Properties predicted by machine learning for materials that may not exist (not simulated directly)

We ran ML-r²SCAN+rVV10 with HSE06 band edges on Ir(001) on BP(110) (zinc blende structure) and found that its electron Schottky barrier is 1.48 eV. When the calcium zirconate (001)/copper(111) interface is calculated with ML-r²SCAN+rVV10 with HSE06 band edges, the electron Schottky barrier is 1.91 eV. We ran ML-r²SCAN+rVV10 with HSE06 band edges on the rutile-structured titanium dioxide (100)/platinum(001) interface and found that its electron Schottky barrier is 0.59 eV. When Al(001) on Li2O(111) (antifluorite structure) is calculated with ML-r²SCAN+rVV10 with HSE06 band edges, the electron Schottky barrier is 5.00 eV. We ran ML-r²SCAN+rVV10 with HSE06 band edges on Ti(0001) on YF3(010) (β-YF3 structure) and found that its electron Schottky barrier is 3.08 eV. When the calcium stannate (001)/CuPd(110) interface is calculated with ML-r²SCAN+rVV10 with HSE06 band edges, the electron Schottky barrier is 1.12 eV. When the lanthanum oxychloride (001)/indium(101) interface is calculated with ML-r²SCAN+rVV10 with HSE06 band edges, the electron Schottky barrier is 1.45 eV. We ran ML-r²SCAN+rVV10 with HSE06 band edges on Ir(111) on ScPO4(100) (zircon structure) and found that its electron Schottky barrier is 2.65 eV. When the sodium fluoride (110)/bismuth(0001) interface is calculated with ML-r²SCAN+rVV10 with HSE06 band edges, the electron Schottky barrier is 4.17 eV. When the lithium phosphate (110)/platinum(001) interface is calculated with ML-r²SCAN+rVV10 with HSE06 band edges, the electron Schottky barrier is 5.22 eV. When Os(0001) on Ca-ended CaTiO3(010) (orthorhombic perovskite structure) is calculated with ML-r²SCAN+rVV10 with HSE06 band edges, the electron Schottky barrier is 1.15 eV. When the calcium fluoride (110)/tin(100) interface is calculated with ML-r²SCAN+rVV10 with HSE06 band edges, the electron Schottky barrier is 4.35 eV. When the yttrium oxide (110)/iridium(111) interface is calculated with ML-r²SCAN+rVV10 with HSE06 band edges, the electron Schottky barrier is 2.86 eV. When the strontium fluoride (111)/gold(111) interface is calculated with ML-r²SCAN+rVV10 with HSE06 band edges, the electron Schottky barrier is 4.55 eV. When Ca(111) on YF3(001) (β-YF3 structure) is calculated with ML-r²SCAN+rVV10 with HSE06 band edges, the electron Schottky barrier is 2.34 eV. We ran ML-r²SCAN+rVV10 with HSE06 band edges on the gallium nitride (10−10)/molybdenum(110) interface and found that its electron Schottky barrier is 1.13 eV. When the beryllium oxide (11−20)/ruthenium aluminide (110) interface is calculated with ML-r²SCAN+rVV10 with HSE06 band edges, the electron Schottky barrier is 5.15 eV. We ran ML-r²SCAN+rVV10 with HSE06 band edges on the β-gallia-structured alumina(100)/lithium(110) interface and found that its electron Schottky barrier is 1.23 eV. We ran ML-r²SCAN+rVV10 with HSE06 band edges on Zr(0001) on CaCO3(10−14) (calcite structure) and found that its electron Schottky barrier is 2.39 eV. When Pb(001) on Ta2O5(110) (B-type pentoxide structure) is calculated with ML-r²SCAN+rVV10 with HSE06 band edges, the electron Schottky barrier is 1.77 eV. We ran ML-r²SCAN+rVV10 with HSE06 band edges on NiAl(110) on BN(0001) (layered boron nitride structure) and found that its electron Schottky barrier is 3.66 eV. When the lanthanum indate (100)/copper(111) interface is calculated with ML-r²SCAN+rVV10 with HSE06 band edges, the electron Schottky barrier is 1.58 eV. When the yttrium fluoride (111)/lanthanum(111) interface is calculated with ML-r²SCAN+rVV10 with HSE06 band edges, the electron Schottky barrier is 2.67 eV. We ran ML-r²SCAN+rVV10 with HSE06 band edges on the strontium orthotitanate (001)/iridium(001) interface and found that its electron Schottky barrier is 0.70 eV. When the zinc tungstate (010)/rhenium(0001) interface is calculated with ML-r²SCAN+rVV10 with HSE06 band edges, the electron Schottky barrier is 0.51 eV. We ran ML-r²SCAN+rVV10 with HSE06 band edges on the BaO-ended barium zirconate (001)/cadmium(0001) interface and found that its electron Schottky barrier is 1.84 eV. We ran ML-r²SCAN+rVV10 with HSE06 band edges on the α-silicon nitride-structured silicon nitride (10−10)/chromium(110) interface and found that its electron Schottky barrier is 3.61 eV. We ran ML-r²SCAN+rVV10 with HSE06 band edges on the magnesium gallate (001)/nickel monoaluminide (110) interface and found that its electron Schottky barrier is 1.26 eV. We ran ML-r²SCAN+rVV10 with HSE06 band edges on the barium oxide (110)/indium(101) interface and found that its electron Schottky barrier is 0.39 eV. When Pb(111) on Y2Si2O7(110) (thortveitite structure) is calculated with ML-r²SCAN+rVV10 with HSE06 band edges, the electron Schottky barrier is 2.54 eV. We ran ML-r²SCAN+rVV10 with HSE06 band edges on the lanthanum indate (001)/gold(001) interface and found that its electron Schottky barrier is 2.17 eV. When TiN(001) on LiGaO2(010) (β-NaFeO2 structure) is calculated with ML-r²SCAN+rVV10 with HSE06 band edges, the electron Schottky barrier is 0.76 eV.